Estimates for ideal, clean interfaces

[ML-r2SCAN+rVV10] Rh2P(100) [Fm-3m] on top of Cu2CdSnTe4(001) [I-42m] (remark: this method failed a lab check: work of separation): ideal work of separation (W_sep) = 2.54 J/m^2
[ML-r2SCAN+rVV10] Bi2MoO6(110) [Pca21] on top of ZnSe(100) [F-43m]: ideal work of separation (W_sep) = 0.55 J/m^2
[ML-r2SCAN+rVV10] Fd-3m YIr2(110) on F-43m InP(110) (remark: this method failed a lab check: work of separation): ideal work of separation (W_sep) = 2.61 J/m^2
[ML-r2SCAN+rVV10] P42/mnm MgF2(100) on Fm-3m ScN(100): ideal work of separation (W_sep) = 0.47 J/m^2
[ML-r2SCAN+rVV10] Cu6Sn5(100) [C2/c] on top of Ir(111) [Fm-3m]: ideal work of separation (W_sep) = 3.33 J/m^2
[ML-r2SCAN+rVV10] Pm-3m VIr3(111) on Fd-3m LaMg2(111): ideal work of separation (W_sep) = 3.46 J/m^2
[ML-r2SCAN+rVV10] Y4C5(010) [Pbam] on top of LaGa2(0001) [P6/mmm]: ideal work of separation (W_sep) = 2.63 J/m^2
[ML-r2SCAN+rVV10] Al3Sc(111) on a rock salt-type VN(110) substrate (remark: this method has passed no lab check, and failed one on pairs that react): separation work = 2.89 J/m^2
[ML-r2SCAN+rVV10] Pnnm NiSb2(101) on P4/mmm MnAl(001): ideal work of separation (W_sep) = 2.45 J/m^2
[ML-r2SCAN+rVV10] MgPd(110) [Pm-3m] on top of TiO2(110) [P42/mnm] (remark: this method failed a lab check: work of separation): ideal work of separation (W_sep) = 1.4 J/m^2
[ML-r2SCAN+rVV10] Be(0001) [P63/mmc] on top of Pt(110) [Fm-3m]: ideal work of separation (W_sep) = 4.97 J/m^2
[ML-r2SCAN+rVV10] Pt3Ge(211) [I4/mcm] on top of Ru(0001) [P63/mmc]: ideal work of separation (W_sep) = 4.06 J/m^2
[ML-r2SCAN+rVV10] Cu(110) [Fm-3m] on top of BaMoO4(101) [I41/a] (remark: this method failed a lab check: work of separation): ideal work of separation (W_sep) = 0.81 J/m^2
[ML-r2SCAN+rVV10] I4/mcm CuAl2(101) on R-3m Y2C(10-14): ideal work of separation (W_sep) = 2.33 J/m^2
[ML-r2SCAN+rVV10] P63/mmc Ti(10-10) on F-43m GaP(111)B (remark: this method failed a lab check: work of separation): ideal work of separation (W_sep) = 3.62 J/m^2
[ML-r2SCAN+rVV10] Cu3Sn(100) [Pmmn] on top of BaZrO3(110) [Pm-3m] (remark: this method failed a lab check: work of separation): ideal work of separation (W_sep) = 0.74 J/m^2
[ML-r2SCAN+rVV10] Be(0001) on a cubic perovskite-type KMgF3(110) substrate (remark: this method failed a lab check: a work of adhesion's change between two substrates): separation work = 0.55 J/m^2
[ML-r2SCAN+rVV10] V3B2(100) [P4/mbm] on top of BaSnO3(100) [Pm-3m] (remark: this method failed a lab check: work of separation): ideal work of separation (W_sep) = 3.45 J/m^2
[ML-r2SCAN+rVV10] Pt(001) on a C49-type HfSi2(111) substrate (remark: this method has passed no lab check, and failed one on pairs that react): separation work = 4.69 J/m^2
[ML-r2SCAN+rVV10] I41/a BaMoO4(001) on I-4 Cu2ZnSnSe4(100): ideal work of separation (W_sep) = 0.29 J/m^2
[ML-r2SCAN+rVV10] Pm-3m HfRu(100) on I-42d SiO2(110) (remark: this method failed a lab check: work of separation): ideal work of separation (W_sep) = 2.99 J/m^2
[ML-r2SCAN+rVV10] Cu(111) on a C(110) (diamond type) substrate (remark: this method failed its lab check): separation work = 3.19 J/m^2
[ML-r2SCAN+rVV10] MoSi2(101) [I4/mmm] on top of Ti6O(0001) [P-31c]: ideal work of separation (W_sep) = 4.41 J/m^2
[ML-r2SCAN+rVV10] TbHg(111) [Pm-3m] on top of CsH(100) [Fm-3m] (remark: this method failed a lab check: work of separation): ideal work of separation (W_sep) = 0.84 J/m^2